Machine-learning estimates, not calculations

formula, method, remark, W_sep [J/m2]
Fm-3m Ni(110) on C2/c BiVO4(11-1), surrogate r2SCAN+rVV10, this method failed a lab check: work of separation, 1.39